Machine-learning estimates for known or invented materials (not simulated directly):

ML-r²SCAN+rVV10 run on Nb₄P₃N (space group No. 44) finished: dielectric loss factor ε″ at 633 nm wavelength = 23.6
ML-r²SCAN run on Ca3Mg6In5 (space group Immm) finished: dielectric loss factor ε″ at 633 nm wavelength = 27.9
ML-r²SCAN run on Cu₄ZnIn₇ (space group No. 164) finished: dielectric loss factor ε″ at 633 nm wavelength = 26.8
ML-r²SCAN run on AuTa₄Ru₆ (space group No. 121) finished: dielectric loss factor ε″ at 633 nm wavelength = 32.8
ML-r²SCAN run on SrIr₄SnSi₂ (space group No. 123) finished: dielectric loss factor ε″ at 633 nm wavelength = 16.0
ML-r²SCAN run on Mn₃Rh₄Zn (space group No. 10) finished: dielectric loss factor ε″ at 633 nm wavelength = 24.7
ML-r²SCAN run on Dy₂CuZn₃Ru₄ (space group No. 115) finished: dielectric loss factor ε″ at 633 nm wavelength = 24.6
ML-r²SCAN run on CaMo₈ (space group No. 139) finished: dielectric loss factor ε″ at 633 nm wavelength = 31.9
ML-r²SCAN run on Sr₃TaNi₅ (space group No. 189) finished: dielectric loss factor ε″ at 633 nm wavelength = 16.4
ML-r²SCAN run on MgMn3Fe3As4 (space group P-6m2) finished: dielectric loss factor ε″ at 633 nm wavelength = 18.8
ML-r²SCAN+rVV10 run on Zn₄SiSn₃Bi₂Sb₆ (space group No. 156) finished: dielectric loss factor ε″ at 633 nm wavelength = 16.1
ML-r²SCAN run on Sc₂Fe₃Sn (space group No. 164) finished: dielectric loss factor ε″ at 633 nm wavelength = 15.2
ML-r²SCAN run on AlPdSe₃ (space group No. 167) finished: dielectric loss factor ε″ at 633 nm wavelength = 11.9
ML-r²SCAN run on Sc₂Co₅B₄ (space group No. 69) finished: dielectric loss factor ε″ at 633 nm wavelength = 20.5
ML-r²SCAN run on LaRu₂ZnB₂ (space group No. 65) finished: dielectric loss factor ε″ at 633 nm wavelength = 15.9
ML-r²SCAN run on Nb₂Cu₄GaN (space group No. 2) finished: dielectric loss factor ε″ at 633 nm wavelength = 22.9
ML-r²SCAN run on TmV₂Si₂ (space group No. 139) finished: dielectric loss factor ε″ at 633 nm wavelength = 24.7
ML-r²SCAN run on LaZrRh (space group No. 129) finished: dielectric loss factor ε″ at 633 nm wavelength = 18.9
ML-r²SCAN run on N₂VRh (space group No. 225) finished: dielectric loss factor ε″ at 633 nm wavelength = 19.7
ML-r²SCAN run on Ca4Zn4Pd5O5 (space group I4/m) finished: dielectric loss factor ε″ at 633 nm wavelength = 9.5
ML-r²SCAN run on Y2ZnIn3 (space group Ibam) finished: dielectric loss factor ε″ at 633 nm wavelength = 22.8
ML-r²SCAN run on ErPt₂Ga (space group No. 187) finished: dielectric loss factor ε″ at 633 nm wavelength = 13.8
ML-r²SCAN run on CaRh₃ (space group No. 12) finished: dielectric loss factor ε″ at 633 nm wavelength = 26.1
ML-r²SCAN run on TiTaSc (space group No. 129) finished: dielectric loss factor ε″ at 633 nm wavelength = 15.5
ML-r²SCAN run on LaNi₂Fe₂ (space group No. 129) finished: dielectric loss factor ε″ at 633 nm wavelength = 22.9
ML-r²SCAN run on CaMgGa₃ (space group No. 63) finished: dielectric loss factor ε″ at 633 nm wavelength = 20.2
ML-r²SCAN run on Mg₉ZnIn₂₁C (space group No. 141) finished: dielectric loss factor ε″ at 633 nm wavelength = 20.9
ML-r²SCAN run on ZnNi3In2 (space group P6/mmm) finished: dielectric loss factor ε″ at 633 nm wavelength = 11.1
ML-r²SCAN run on La₂MnAl₇Zn₅Au₁₂ (space group No. 225) finished: dielectric loss factor ε″ at 633 nm wavelength = 18.8
ML-r²SCAN run on Ba₂LiAuN (space group No. 123) finished: dielectric loss factor ε″ at 633 nm wavelength = 4.1
ML-r²SCAN run on Zn2In (space group I4/mmm) finished: dielectric loss factor ε″ at 633 nm wavelength = 28.5
ML-r²SCAN run on YScPdCu (space group No. 99) finished: dielectric loss factor ε″ at 633 nm wavelength = 8.4